Machine-learning estimates, not calculations

Calculations on Ni(111) on KCl(001) (rock salt structure) with ML-predicted r²SCAN+rVV10 (remark: this method failed a lab check: a work of adhesion's change between two substrates) yield a reversible work per unit area to separate the interface into two free surfaces of 0.5 J/m².
With ML-predicted r²SCAN+rVV10, we obtain for cubic Cu3NbSe4(100)/rhombohedral LiCoO2(10-14) a work per unit area to separate the interface into two free surfaces of 0.9 J/m².
With ML-predicted r²SCAN+rVV10, we obtain for P4/mmm CuAu(001) on Pm-3n Nb3Au(100) a work per unit area to separate the interface into two free surfaces of 4.3 J/m².
Calculations on P21/m Ta2Se3(10-1) on P-62m Pt2Ge(10-11) with ML-predicted r²SCAN+rVV10 yield a work per unit area to separate the interface into two free surfaces of 1.2 J/m².